Output of a DFT surrogate for real and hypothetical materials

According to ML-r2SCAN+U and HSE06, La2AmCoO6 (P1) has an electronic permittivity of 4.95. According to ML-HSE06, In3TaO7 (Cmcm) has an electronic permittivity of 4.54. According to ML-HSE06, NaSr3NbO6 (R-3c) has an electronic permittivity of 3.58. According to ML-HSE06, BaSrMgMoO6 (P-1) has an electronic permittivity of 4.25. According to ML-HSE06, Lu2Be2GeO7 (P-421m) has an electronic permittivity of 3.41. According to ML-r2SCANh, Ca3Be3AsPN2 (I-4m2) has an electronic permittivity of 6.56. According to ML-r2SCAN, K2B2SeTe3 (C2) has an electronic permittivity of 5.39. According to ML-HSE06, La2MgCu2HgAs4 (P-3m1) has an electronic permittivity of 14.8. According to ML-HSE06, Na2TaMn2RuO12 (Pmn21) has an electronic permittivity of 6.28. At the ML-HSE06 level, GeTaF7 (P21) shows an electronic permittivity of 2.54. At the ML-HSE06 level, RbAl8N5O5 (P1) shows an electronic permittivity of 3.19. According to ML-r2SCAN+U and r2SCAN+U+rVV10, Nb5FeMo3O18 (I41md) has an electronic permittivity of 7.21. According to ML-HSE06, Mg3Zn3CdHgO8 (Cm) has an electronic permittivity of 3.79. According to ML-HSE06, Ag2Mo2W2S19 (P-1) has an electronic permittivity of 6.00. According to ML-HSE06, La2O2(O2) (P-1) has an electronic permittivity of 3.67. At the ML-PBE0 level, Cs2Er2S2SiO12 (P212121) shows an electronic permittivity of 2.54.